Predictions of a model fitted to DFT for known or invented materials.

Within ML-r2SCAN, the (211) surface of Ta3Pt2C (P4132) is found to have a work function φ of 4.1 eV.
hexagonal Y$_{5}$Sb$_{3}$S (P6$_{3}$/mcm, #193) was studied in ML-r2SCAN, where its intrinsic resistivity at 300 K equals 90 uOhm cm.
Within ML-r2SCAN, tetragonal calcium magnesium dioxide (P4/mmm, #123) is found to have a formation energy from the elements of -2.9 eV per atom.
Within ML-r2SCAN+rVV10 with HSE06 band edges, LiZn(100) on a CaF$_{2}$(111) substrate (remark: this method failed a lab check) is found to have a Schottky barrier Φ$_{n}$ of 2.1 eV.
Within ML-r2SCAN+U, tetragonal iron scandium tantalum oxide (FeScTaO$_{5}$) (P4/nmm, #129) (temperature: 300 K) is found to have a lattice thermal conductivity without isotope scattering of 3 W m-1 K-1.
Mg and Mo on each other's sites in MgMoO4 (Pnna) (charge: 0) was studied in ML-r2SCAN, where its antisite pair formation energy (nearby sites) equals 4.2 eV.
Within ML-r2SCANh, La3Ga3Sb2O12 (Ia-3d) is found to have a high-frequency relative permittivity of 4.4.
trigonal MnHg$_{3}$S$_{3}$O$_{6}$ (P$\bar{3}$m1, #164) (temperature: 300 K) was studied in ML-r2SCAN+U+rVV10, where its lattice thermal conductivity without isotope scattering equals 1.2 W m-1 K-1.
Within ML-r2SCAN+rVV10 with HSE06 band edges, the ML antimonene/Pb(100) interface (remark: this method failed a lab check) is found to have a Schottky barrier Φ$_{n}$ of 0.7 eV.
The (111) facet of tetragonal intermetallic ScHf$_{2}$Sn (P4/mmm, #123) was studied in ML-r2SCAN, where its work function φ equals 4.0 eV.
monoclinic strontium bismuth oxide (SrBi$_{2}$O$_{4}$) (C2/m, #12) was studied in ML-r2SCAN+rVV10, where its ε(0) equals 19.
tetragonal yttrium gold telluride (YAuTe$_{2}$) (P$\bar{4}$2$_{1}$m, #113) was studied in ML-r2SCAN (remark: without LO-TO splitting), where its top zone-centre optical mode equals 167 cm^-1.
Within ML-r2SCAN+rVV10, LaS2 (P21/c) is found to have an effective mass of a hole (m*$_{h}$) of 0.5 m_0.
Within ML-r2SCAN, hexagonal BaInAg$_{5}$Te$_{3}$Se$_{2}$ (P6$_{3}$mc, #186) is found to have a mean κ$_{lat}$ at 300 K with no phonon–isotope scattering (r2SCAN phonon BTE) of 0.28 W m-1 K-1.
CoB(210) on a GaTe(20$\bar{1}$) substrate was studied in ML-r2SCAN+rVV10 with HSE06 band edges (remark: this method failed a lab check), where its Schottky barrier Φ$_{n}$ equals 0.8 eV.
Within ML-r2SCAN+rVV10, amorphous silicon lanthanum aluminum oxynitride (Si$_{0.67}$La$_{0.28}$Al$_{0.05}$O$_{1.289}$N$_{0.364}$) (remark: a learned potential made the glass) is found to have a formation energy relative to the pure elements of -2.8 eV per atom.